Within ML-DFT (r2SCAN), ZnGeAsP in Cc is found to have a clamped-ion permittivity ε∞ computed with the r2SCAN functional of 12.